Machine-learning estimates:

[ML-r2SCAN with HSE06 band edges] BaO [Fm-3m, No. 225], nitrogen substitutional on oxygen (N(O)) (remark: further charges may be stable): (0/-1) thermodynamic transition level above the valence band edge = 2.2 eV
[ML-r2SCAN meta-GGA] Mo2Ru21B6 [Fm-3m, No. 225]: bulk modulus B = 318 GPa
[ML-r2SCAN meta-GGA] a-ZrO2/Rh3Ni interface, interfacial oxygen 4.5 nm⁻² (remark: a learned potential made the glass; this method failed a lab check): WF_eff = 5.3 eV
[ML-r2SCAN+rVV10 with HSE06 band edges] rhombohedral PdCoO2 (01-15) on perovskite YScO3 (100) (remark: this method failed a lab check): electron injection barrier = 3.5 eV
[ML-r2SCAN+rVV10 with HSE06 band edges] CuZn(110) on Bi2O3(−101) (bismite structure): electron injection barrier = 1.5 eV
[ML-r2SCAN meta-GGA] F impurity in Ag at T = 600 K: segregation free energy at grain boundaries (ΔF_seg) = -0.6 eV
[ML-r2SCAN+rVV10] InC [F-43m, No. 216]: bulk modulus B = 107 GPa
[ML-r2SCAN meta-GGA] Hf2Th3Sc6Ti6Rh6 [P-3m1, No. 164], neutral thorium-site vacancy (V(Th)), Th-rich: E_f = 2.5 eV
[ML-r2SCAN+rVV10] BiAsO4 (2L) (remark: this method failed a lab check): interlayer separation energy = 0.44 J/m²
[ML-r2SCAN meta-GGA] YPdAs [Fm-3m, No. 225]: Drude plasma energy ħΩ_p = 0.9 eV
[ML-HSE06 hybrid DFT] TbSF [P4/nmm], Cl on S's site (remark: further charges may be stable; 4f levels left out): (+1/0) thermodynamic transition level above the valence band edge = 2.2 eV
[ML-r2SCAN+rVV10 with HSE06 band edges] ZnGaSbTe [Pmn21, No. 31], dysprosium substitutional on zinc (Dy(Zn)) (remark: further charges may be stable; 4f levels left out): (+1/0) thermodynamic transition level above the valence band edge = 1.2 eV